Read every value below as a machine-learned estimate of what the stated method would give, not as a calculation or measurement. Some random noise has been added.

Surrogate HSE06 | a pair of adjacent defects in ZnSe (F-43m) comprising Sb substituting for Se and substitutional Si on the Se site | neutral complex binding energy | 0.9 eV
The surrogate r2SCAN+rVV10 value of the separation energy per unit area (after relaxation, impurity kept on the side that minimizes the energy) for an interface holding N at 5.5 atoms per nm² between Sn(100) and wolframite-type ZnWO4(010) (remark: this method failed a lab check: a work of adhesion's change between two substrates) is 0.6 J/m².
The value we adopt for the surrogate HSE06 neutral-state binding energy of germanium containing the O-on-Ge substitution and H at an interstitial site as nearest neighbours is 1.7 eV.
Checked the surrogate HSE06 association energy (energy released on pairing, with all species neutral) for Sc2O3 (Ia-3) with the Zn_i defect sitting right next to substitutional Sr on the Sc site and got 5.6 eV.
System: a pair of adjacent defects in SiGe, ordered as zinc blende (the real alloy is random) comprising a single Ru atom replacing Si and the Ca_Si substitutional defect; functional: surrogate HSE06; association energy (energy released on pairing, with all species neutral): 0.9 eV.
For N at an interstitial site located at the Ge(110)/CoSi2 (fluorite type) boundary (remark: an idealized interface), surrogate r2SCAN gives the segregation energy per dopant atom as -1.2 eV.
Entry for Te on the Si sublattice placed at the VN-on-Si(001) interface (remark: an idealized interface): surrogate r2SCAN solute segregation energy (energy with the dopant at its preferred interface site less that with it in the semiconductor) = -2.87 eV.
For a system consisting of the Ca vacancy adjacent to Pt occupying one Ca site in fluorite CaF2 (remark: all defects neutral), the surrogate HSE06 binding energy is about 6.7 eV.
The surrogate HSE06 value of the pairwise binding energy for a single Ta interstitial with the C_Zr substitutional defect as its nearest neighbour in ZrO2 (remark: all defects neutral) is 4.2 eV.
Note that the surrogate r2SCAN segregation energy (best interface site versus semiconductor bulk, negative values favour pile-up) for one Mn atom in an interstitial position at the interface of Hf5Ge3 on Si(111) (remark: an idealized interface) is -3.49 eV.
The value we adopt for the surrogate r2SCAN interface segregation energy (lowest-energy interface site minus semiconductor bulk site) of substitutional B in the interfacial region of Rh (fcc)/Ge(110) (remark: an idealized interface) is about -1.09 eV.
The surrogate HSE06 neutral-pair binding energy for interstitial vanadium and a single C atom replacing Si on neighbouring sites in SiGe, ordered as zinc blende (the real alloy is random) is about 1.0 eV.
Density functional theory with surrogate HSE06 puts the stepwise interstitial binding energy for a vacancy with two Bi on neighbouring lattice sites in silicon with an extra Cr atom between lattice sites attached (remark: all defects neutral) at about 1.84 eV.
The table lists the surrogate HSE06 neutral binding energy (referenced to the two isolated neutral defects, positive if pairing is favoured) for a defect pair in bixbyite Sc2O3 with Sn occupying one Sc site next to P on the O sublattice as about 2.67 eV.
The surrogate HSE06 trapping energy (energy released when the neutral cluster binds one more neutral interstitial) for the complex formed when Cr at an interstitial site joins a dopant-vacancy complex of composition C4V in germanium is 3.4 eV.
When the Co(0001)/rock salt-type TiC(110) junction incorporating a sheet density of 1.1e15 Mn atoms per cm² (remark: not checked against measurements) is treated with surrogate r2SCAN, the relaxed work of separation is about 4.6 J/m2.
The surrogate HSE06 number for the interstitial binding energy (relative to the existing neutral cluster and a distant neutral interstitial, positive if bound) of a single Zn interstitial added to the dopant-decorated vacancy SeV in Si (Fd-3m) is 4.6 eV.
For In at a site normally held by Al next to a single Te atom replacing N in wurtzite AlN, the neutral-state binding energy expected from surrogate HSE06 is about 0.4 eV.
